Estimated by a model fitted to DFT

Rh(111)–Si3N4(10−10) (α-silicon nitride type) interface by ML-predicted r²SCAN+rVV10 (remark: this method failed its lab check) => separation work 2.82 J/m^2
BaSe(100) [Fm-3m] covered by Y2Ge2O7(001) [P4_32_12] by ML-predicted r²SCAN+rVV10 => ideal work of separation (W_sep) 0.83 J/m^2
BaBiO3(001) [C2/m] covered by ZrS2(0001) [P-3m1] by ML-predicted r²SCAN+rVV10 => ideal work of separation (W_sep) 0.39 J/m^2
BaTiO3(100) [P4mm] covered by AlF3(11-20) [R-3c] by ML-predicted r²SCAN+rVV10 => ideal work of separation (W_sep) 0.82 J/m^2
MoB2(10-14) [R-3m] covered by HoRh(100) [Pm-3m] by ML-predicted r²SCAN+rVV10 => ideal work of separation (W_sep) 3.83 J/m^2
ZrC(100) [Fm-3m] covered by TaO2(100) [P4_2/mnm] by ML-predicted r²SCAN+rVV10 => ideal work of separation (W_sep) 1.62 J/m^2
ZrGe(001) [Pnma] covered by LaPb3(111) [Pm-3m] by ML-predicted r²SCAN+rVV10 => ideal work of separation (W_sep) 1.56 J/m^2
Zr5Te6(11-20) [P-3m1] covered by Nb2Se3(10-1) [P2_1/m] by ML-predicted r²SCAN+rVV10 => ideal work of separation (W_sep) 0.94 J/m^2
Cs2PbCl6(110) [Fm-3m] covered by Cs2TeCl6(110) [Fm-3m] by ML-predicted r²SCAN+rVV10 => ideal work of separation (W_sep) 0.3 J/m^2
Pt5Se4(001) [P2_1/c] covered by Pd(110) [Fm-3m] by ML-predicted r²SCAN+rVV10 => ideal work of separation (W_sep) 2.18 J/m^2
VIr3(100) [Pm-3m] covered by Mg(0001) [P6_3/mmc] by ML-predicted r²SCAN+rVV10 => ideal work of separation (W_sep) 3.81 J/m^2
C(100) [Fd-3m] covered by TmAu(110) [Pm-3m] by ML-predicted r²SCAN+rVV10 (remark: this method failed a lab check: work of separation) => ideal work of separation (W_sep) 2.92 J/m^2
BaTiO3(100) [Amm2] covered by PtCoO2(0001) [R-3m] by ML-predicted r²SCAN+rVV10 (remark: this method failed a lab check: work of separation) => ideal work of separation (W_sep) 2.99 J/m^2
Co2MnSi(110) [Fm-3m] covered by NbGa3(001) [I4/mmm] by ML-predicted r²SCAN+rVV10 => ideal work of separation (W_sep) 3.61 J/m^2
Ir(110) [Fm-3m] covered by CuAl2(110) [I4/mcm] by ML-predicted r²SCAN+rVV10 => ideal work of separation (W_sep) 5.48 J/m^2
CdCl2(0001) [R-3m] covered by TaN(11-20) [P-6m2] by ML-predicted r²SCAN+rVV10 (remark: this method failed a lab check: work of separation) => ideal work of separation (W_sep) 0.85 J/m^2
TbHg(100) [Pm-3m] covered by Y3Ge5(001) [Fdd2] by ML-predicted r²SCAN+rVV10 => ideal work of separation (W_sep) 2.46 J/m^2
CdS(100) [F-43m] covered by ScPt3(110) [Pm-3m] by ML-predicted r²SCAN+rVV10 (remark: this method failed a lab check: work of separation) => ideal work of separation (W_sep) 2.37 J/m^2
PdP2O6(010) [Pmna] covered by NbO(100) [Pm-3m] by ML-predicted r²SCAN+rVV10 (remark: this method failed a lab check: work of separation) => ideal work of separation (W_sep) 1.92 J/m^2
CsF(100) [Fm-3m] covered by Ni3Sn4(001) [C2/m] by ML-predicted r²SCAN+rVV10 (remark: this method failed a lab check: work of separation) => ideal work of separation (W_sep) 0.29 J/m^2
GaGeTe(0001) [R-3m] covered by Sr4As2O(001) [I4/mmm] by ML-predicted r²SCAN+rVV10 => ideal work of separation (W_sep) 0.39 J/m^2
SrBiO3(011) [P2_1/c] covered by AlInAs2(100) [P-4m2] [zincblende (110)] by ML-predicted r²SCAN+rVV10 => ideal work of separation (W_sep) 1.48 J/m^2
Au(100) [Fm-3m] covered by AuZn(111) [Pm-3m] by ML-predicted r²SCAN+rVV10 => ideal work of separation (W_sep) 2.4 J/m^2
Ca2Ge(001) [Pnma] covered by PtS(112) [P4_2/mmc] by ML-predicted r²SCAN+rVV10 => ideal work of separation (W_sep) 2.47 J/m^2
PtAs2(110) [Pa-3] covered by InP(110) [F-43m] by ML-predicted r²SCAN+rVV10 => ideal work of separation (W_sep) 1.53 J/m^2
Pt2Ge(10-11) [P-62m] covered by Ta(100) [Im-3m] by ML-predicted r²SCAN+rVV10 => ideal work of separation (W_sep) 5.38 J/m^2
YPd3(111) [Pm-3m] covered by BaMoO3(111) [Pm-3m] by ML-predicted r²SCAN+rVV10 => ideal work of separation (W_sep) 3.29 J/m^2
Ni3Sn4(100) [C2/m] covered by WB2(0001) [P6_3/mmc] by ML-predicted r²SCAN+rVV10 => ideal work of separation (W_sep) 3.77 J/m^2
Ba2ZrO4(001) [I4/mmm] covered by Ge2As2Te5(0001) [P-3m1] by ML-predicted r²SCAN+rVV10 => ideal work of separation (W_sep) 0.36 J/m^2
BaAgP(0001) [P6_3/mmc] covered by LuIr2(111) [Fd-3m] by ML-predicted r²SCAN+rVV10 (remark: this method failed a lab check: work of separation) => ideal work of separation (W_sep) 1.26 J/m^2
Na(100) [Im-3m] covered by YSb(100) [Fm-3m] by ML-predicted r²SCAN+rVV10 => ideal work of separation (W_sep) 0.65 J/m^2
Mo3Si(110) [Pm-3n] covered by NiB(110) [Cmcm] by ML-predicted r²SCAN+rVV10 => ideal work of separation (W_sep) 5.84 J/m^2